| Formula | Space group | Functional | Result |
|---|---|---|---|
| NiCa2SnO3F2 | R32 | ML-r2SCAN | electronic polarisability 15.2 Å³ per formula unit |
| Ga4PbCaO8 | Imm2 | ML-r2SCAN shifted to the HSE06 gap with spin–orbit coupling | direct absorption at 589 nm 0.0 per μm |
| Ga3Pd2NiHf3 | P-62m | ML-r2SCAN | colour CIELAB (L*) 78.6 |
| Pmmn Ag3Sn(100) on P213 CoSi(110) | - | ML-r2SCAN+rVV10 | contact potential -0.62 eV |